Surrogate-model predictions

{"compound": "Fm-3m Cu(110) on F-43m ErAuSn(110)", "method": "ML-estimated r2SCAN+rVV10", "remark": "this method failed a lab check: work of separation", "interfacial work of separation [J m-2]": 2.62}
{"compound": "CuAl2(110)/YPt2(111)", "method": "ML-estimated r2SCAN+rVV10", "interfacial work of separation [J m-2]": 3.59}
{"compound": "PtSi(101)/PdTe2(0001)", "method": "ML-estimated r2SCAN+rVV10", "interfacial work of separation [J m-2]": 1.42}
{"compound": "R-3 Ba2BiSbO6(10-11) on R-3m RbTmO2(0001)", "method": "ML-estimated r2SCAN+rVV10", "interfacial work of separation [J m-2]": 0.78}
{"compound": "InTe(111)/Ni2Ge(101)", "method": "ML-estimated r2SCAN+rVV10", "interfacial work of separation [J m-2]": 1.72}
{"compound": "TiSi2(010) (Cmcm)/Y2Ti2O7(100)", "method": "ML-estimated r2SCAN+rVV10", "remark": "this method failed a lab check: work of separation", "interfacial work of separation [J m-2]": 1.62}
{"compound": "La(111)–TiSi-terminated Ti5Si3(10−11) interface", "method": "ML-estimated r2SCAN+rVV10", "remark": "this method has passed no lab check, and failed one on pairs that react", "interfacial work of separation [J m-2]": 2.61}
{"compound": "K(110)–BeAl2O4(101) interface", "method": "ML-estimated r2SCAN+rVV10", "remark": "this method failed a lab check: a work of adhesion's change between two substrates", "interfacial work of separation [J m-2]": 0.75}
{"compound": "CaAg(111)/MgCN2(01-12)", "method": "ML-estimated r2SCAN+rVV10", "remark": "this method failed a lab check: work of separation", "interfacial work of separation [J m-2]": 0.62}
{"compound": "PbI2(0001)/MoSe2(0001)", "method": "ML-estimated r2SCAN+rVV10", "interfacial work of separation [J m-2]": 0.22}
{"compound": "Sb2S3(100)/CdP2(100)", "method": "ML-estimated r2SCAN+rVV10", "interfacial work of separation [J m-2]": 0.35}
{"compound": "I4/mmm WSi2(001) on I4/mcm Hf2Si(001)", "method": "ML-estimated r2SCAN+rVV10", "interfacial work of separation [J m-2]": 4.55}